Rough figures, taken from calculations and perturbed at random

## monoclinic Al₂O₃ [C2/m, No. 12], O-vacancy-assisted migration of O-site S, θ-phase, q=+2
approximate r2SCAN results
migration barrier (along [0 1 0]): 2.04 eV

## Si [Fd-3m], Sn migration by the vacancy mechanism, diamond-cubic, on Si's site, paired with a vacancy of Si, charge 0
approximate r2SCAN results
remark: In r2SCAN, at the lowest form, the triplet lies only +0.04 eV from the closed shell before it relaxes, and it has a path only in the smaller cell
migration barrier (in all three dimensions): 1.97 eV

## cubic MgO [Fm-3m, No. 225], S interstitial migration, rock-salt, q=0
approximate r2SCAN results
migration barrier (in all three dimensions): 1.36 eV

## cubic InP [F-43m, No. 216], In-vacancy-assisted migration of In-site Ge, zinc-blende, q=-2
approximate r2SCAN results
migration barrier (in all three dimensions): 2.52 eV

## LiTaO3 [R3c], vanadium migration by the interstitial mechanism, rhombohedral, charge +2, unpaired electrons: 3
approximate HSE06 results
migration barrier (in all three dimensions): 2.68 eV

## tetragonal HfSiO₄ [I4₁/amd, No. 141], Sn interstitial migration, zircon-type, q=0
approximate HSE06 results
remark: The lowest form's or the saddle's largest moves, in the smaller cell and then in HSE06, add up to over 0.8 Å, so HSE06's value is less sure
migration barrier (along [0 0 1]): 0.33 eV

## Ga2O3 [C2/m], N migration by the interstitial mechanism, β-phase, charge +1, unpaired electrons: 2
approximate HSE06 results
remark: If the spin changes on the way, to 0 unpaired electrons, the barrier in r2SCAN could be as low as 1.16 eV, or lower if opposite spins part; If the spin changes on the way, to 0 unpaired electrons, the barrier in HSE06 could be as low as 1.17 eV, or lower if opposite spins part; In r2SCAN, in the smaller cell, this record's own spin lies at only 1.11 eV at the highest saddle of the path with 0 unpaired electrons
migration barrier (along [0 1 0]): 1.92 eV

## cubic ZnS [F-43m, No. 216], Ni interstitial migration, zinc-blende, q=0
approximate r2SCAN results
migration barrier (in all three dimensions): 1.12 eV

## cubic ZnTe [F-43m, No. 216], Zn-vacancy-assisted migration of Zn-site Cu, zinc-blende, q=-3
approximate HSE06 results
remark: The guest and the vacancy have formal charges of one sign, so they may repel, and be kept together only by the definition
migration barrier (in all three dimensions): 1.17 eV

## rhombohedral YOF [R-3m, No. 166], Y-vacancy-assisted migration of Y-site Sc, rhombohedral, q=-3
approximate HSE06 results
migration barrier (within the (0 0 1) plane): 2.9 eV

## cubic Nb [Im-3m, No. 229], Nb-vacancy-assisted migration of Nb-site Ge, bcc
approximate r2SCAN results
migration barrier (in all three dimensions): 0.82 eV

## orthorhombic HfO₂ [Pca2₁, No. 29], Zr interstitial migration, polar orthorhombic, q=+4
approximate r2SCAN results
remark: r2SCAN's barrier changed by +0.48 eV from the smaller supercell to the larger, so it may not be converged in the cell's size
migration barrier (along [0 0 1]): 2.69 eV

## hexagonal GaN [P6₃mc, No. 186], Mn interstitial migration, wurtzite, q=+2, unpaired electrons: 5
approximate r2SCAN results
migration barrier (within the (0 0 1) plane): 1.71 eV

## GeO2 [P3121], K migration by the interstitial mechanism, α-quartz, charge +1
approximate r2SCAN results
migration barrier (along [0 0 1]): 0.05 eV

## orthorhombic Si₂N₂O [Cmc2₁, No. 36], In interstitial migration, orthorhombic, q=+1
approximate HSE06 results
migration barrier (along [0 0 1]): 0.8 eV

## orthorhombic TiSi₂ [Fddd, No. 70], Ti-vacancy-assisted migration of Ti-site Mn, C54
approximate r2SCAN results
migration barrier (along [0 1 1]): 4.36 eV

## tetragonal InGaAs₂ [P-4m2, No. 115], As-vacancy-assisted migration of As-site Sb, ordered zinc-blende, q=+1
approximate HSE06 results
migration barrier (in all three dimensions): 2.52 eV

## trigonal SiO₂ [P3₂21, No. 154], B interstitial migration, α-quartz, q=+3
approximate HSE06 results
migration barrier (along [0 0 1]): 1.19 eV

## hexagonal WS₂ [P6₃/mmc, No. 194], Mg interstitial migration, bulk 2H, q=+2
approximate r2SCAN results
migration barrier (within the (0 0 1) plane): 0.85 eV

## cubic Sc₂O₃ [Ia-3, No. 206], Sc-vacancy-assisted migration of Sc-site La, bixbyite, q=-3
approximate HSE06 results
migration barrier (in all three dimensions): 2.56 eV

## cubic W [Im-3m, No. 229], N interstitial migration, bcc
approximate r2SCAN results
migration barrier (in all three dimensions): 0.92 eV

## hexagonal SiC [P6₃mc, No. 186], He interstitial migration, 4H, q=0
approximate r2SCAN results
migration barrier (within the (0 0 1) plane): 2.08 eV

## cubic GaSb [F-43m, No. 216], Ga-vacancy-assisted migration of Ga-site Be, zinc-blende, q=-4
approximate r2SCAN results
remark: The guest and the vacancy have formal charges of one sign, so they may repel, and be kept together only by the definition
migration barrier (in all three dimensions): 1.83 eV

## cubic Ge [Fd-3m, No. 227], Ge-vacancy-assisted migration of Ge-site Bi, diamond-cubic, q=-2, unpaired electrons: 1
approximate r2SCAN results
remark: At the lowest form or the saddle a carrier is only weakly bound, and spreads over much of the supercell; The program warned of excitonic_instability at the lowest form or on the highest hop, so an electronic state may not be the lowest
migration barrier (in all three dimensions): 1.13 eV